Machine-learning estimates, not calculations

- wurtzite GaN, B–Ni defect pair (B_Ga–Ni_Ga): estimated DFT-HSE06 binding energy (positive if they attract) (B_Ga(0) + Ni_Ga(-1) → B_Ga–Ni_Ga(-1)) 0.1 eV
- HfSiO4 in I4_1/amd, #141, Cl–K defect pair (Cl_i–K_i): ML-estimated DFT-HSE06 binding energy (positive if they attract) (Cl_i(0) + K_i(+1) → Cl_i–K_i(+1)) 0.42 eV
- alpha-Al2O3, As–H defect pair (As_O–H_i): ML-predicted DFT-HSE06 binding energy (positive if they attract) (As_O(-1) + H_i(-1) → As_O–H_i(-2)) -0.06 eV
- monoclinic Ga2O3, La–Si defect pair (La_Ga–Si_Ga): ML-estimated DFT-HSE06 binding energy (positive if they attract) (between neutral defects) 0.16 eV
- zircon (ZrSiO4), As–Sn defect pair (As_O–Sn_Zr): ML-estimated DFT-HSE06 binding energy (positive if they attract) (As_O(-1) + Sn_Zr(0) → As_O–Sn_Zr(-1)) 0.74 eV
- tetragonal rutile SnO2, complex formed by N at an interstitial site and a substitutional Re impurity at the Sn site: surrogate DFT-HSE06 binding energy (positive if they attract) (between neutral defects) 1.8 eV
- cubic BAs in F-43m, #216, Mo–vacancy defect pair (Mo_B–V_B): ML-estimated DFT-HSE06 binding energy (positive if they attract) (Mo_B(0) + v_B(-1) → Mo_B–v_B(-1)) 2.23 eV
- monoclinic HfO2, K–K defect pair (K_Hf–K_Hf): ML-DFT-HSE06 binding energy (positive if they attract) (K_Hf(0) + K_Hf(+1) → K_Hf–K_Hf(+1)) 2.02 eV
- cubic In2O3, As–H defect pair (As_In–H_i): ML-predicted DFT-HSE06 binding energy (positive if they attract) (As_In(+2) + H_i(+1) → As_In–H_i(+3)) -0.25 eV
- wurtzite AlN, Ca–N defect pair (Ca_Al–N_i): estimated DFT-HSE06 binding energy (positive if they attract) (Ca_Al(-1) + N_i(-1) → Ca_Al–N_i(-2)) -0.19 eV
- zinc-blende GaAs in F-43m, C on Ga's site next to interstitial Cl: ML-DFT-HSE06 binding energy (positive if they attract) (C_Ga(+1) + Cl_i(0) → C_Ga–Cl_i(+1)) 0.89 eV
- zinc-blende AlAs in F-43m, Si on Al's site next to interstitial Na: surrogate DFT-HSE06 binding energy (positive if they attract) (Fermi level at mid-gap) -0.4 eV
- rock-salt MgO, Te–Ti defect pair (Te_O–Ti_Mg): ML-DFT-HSE06 binding energy (positive if they attract) (between neutral defects) 0.68 eV
- cubic Y2O3 in Ia-3, #206, Zn–Be defect pair (Zn_Y–Be_i): ML-estimated DFT-HSE06 binding energy (positive if they attract) (Zn_Y(+1) + Be_i(+2) → Zn_Y–Be_i(+3)) 0.32 eV
- ceria (CeO2) in Fm-3m, #225, Sc–Si defect pair (Sc_Ce–Si_Ce): surrogate DFT-HSE06 binding energy (positive if they attract) (Sc_Ce(+1) + Si_Ce(+1) → Sc_Ce–Si_Ce(+2)) 0.65 eV
- hexagonal BN, C–Cu defect pair (C_B–Cu_i): surrogate DFT-HSE06 binding energy (positive if they attract) (C_B(0) + Cu_i(+1) → C_B–Cu_i(+1)) 0.5 eV
- 2H-MoS2 in P6_3/mmc, #194, vacancy–Cr defect pair (V_S–Cr_i): ML-DFT-HSE06 binding energy (positive if they attract) (between neutral defects) 2.97 eV
- C in Fd-3m, Mg on C's site next to interstitial Li: surrogate DFT-HSE06 binding energy (positive if they attract) (between neutral defects) 5.93 eV
- ordered Hf0.5Zr0.5O2 in Pc, #7, C–La defect pair (C_Zr–La_Hf), ordered arrangement of the alloy atoms: estimated DFT-HSE06 binding energy (positive if they attract) (C_Zr(+1) + La_Hf(-1) → C_Zr–La_Hf(0)) 1.09 eV
- diamond-cubic Ge, Cu–Ni defect pair (Cu_Ge–Ni_i): estimated DFT-HSE06 binding energy (positive if they attract) (between neutral defects) 0.96 eV
- alpha-SnO in P4/nmm, #129, La–Si defect pair (La_Sn–Si_O): estimated DFT-HSE06 binding energy (positive if they attract) (La_Sn(-1) + Si_O(+4) → La_Sn–Si_O(+3)) 1.69 eV
- monoclinic ZrO2, Ta–N defect pair (Ta_Zr–N_i): estimated DFT-HSE06 binding energy (positive if they attract) (Ta_Zr(+1) + N_i(+2) → Ta_Zr–N_i(+3)) -0.3 eV
- zinc-blende CdTe in F-43m, #216, Si–Si defect pair (Si_Cd–Si_Cd): ML-predicted DFT-HSE06 binding energy (positive if they attract) (Fermi level at the conduction band's bottom) 0.06 eV
- ZnTe in F-43m, Br on Te's site next to interstitial K: surrogate DFT-HSE06 binding energy (positive if they attract) (between neutral defects) 0.3 eV